Learned estimates of DFT results for materials that may not exist.

P2/c InNbO4(010) on Pnma BaI2(101) by ML-r²SCAN+rVV10 (remark: this method failed a lab check) => work of separation 0.55 J/m²